Br8Li6Mn [Fm-3m, cubic] by ML-r2SCAN+U => vibrational contribution to the free energy at 100 K 21.2 meV/atom
Au2F10HgTl2 [Pbcm, orthorhombic] by ML-DFT (r2SCAN) => vibrational contribution to the free energy at 100 K 32.4 meV/atom
LiNd3Se7Si [P63, hexagonal] by ML-r2SCAN+rVV10 => vibrational contribution to the free energy at 100 K 25.4 meV/atom
Mn4O21Sr5Y8 [P-1, triclinic] by ML-r2SCAN+U => vibrational contribution to the free energy at 100 K 50.8 meV/atom